Machine-learning estimates, not calculations

Formula & Method & Remark & Interfacial work of separation [J/m²] \\
\hline
Cmcm Pd3Te2(010)/Fm-3m NaCl(110) interface & estimated r2SCAN+rVV10 & this method failed a lab check: work of separation & 0.5 \\